A fitted model's guesses for possibly hypothetical materials (not simulated directly):

[ML-DFT (r2SCAN)] melt-quenched amorphous B9Fe91 (remark: a learned potential made the glass): dens. = 7.51 g/cm³
[ML-DFT (r2SCAN)] Sc5TiAl3 in P63/mcm: shear modulus = 53 GPa
[ML-hybrid DFT (HSE06)] triclinic Sr6Sn2NS in P1: ΔEf = -0.95 eV atom⁻¹
[ML-r2SCAN+rVV10 with HSE06 band edges] Ir(111) on Ta3N5(011) (pseudobrookite structure): Schottky barrier to the conduction band = 0.51 eV